Estimated by a model fitted to DFT

crystal, method, work of separation per unit area [J/m^2]
LiBr(110) with a NaCl(110) overlayer, ML-estimated r²SCAN+rVV10, 0.8